Machine-learning estimates for real and hypothetical materials.

| crystal | space group | system | theory | remark | result |
|---|---|---|---|---|---|
| La6NiIn2 | P-62m | (30-31) surface | ML-DFT (r2SCAN) | - | vacuum work function 2.95 eV |
| Rh9Zn3O2 | P-3m1 | Zn and Rh on each other's sites, charge: 0 | ML-DFT (r2SCAN) | - | E_f (close antisite pair) 0.51 eV |
| Si(100)–PdSn3 interface, with interfacial Zr | - | - | ML-r2SCAN with HSE06 band edges | this method failed a lab check | electron Schottky barrier 0.42 eV |
| In0.4375Ga0.5625As/In0.1875Ga0.8125Sb on InP(110) | - | - | ML-HSE06+SOC | this method failed a lab check | conduction band step from the first layer to the second layer 0.61 eV |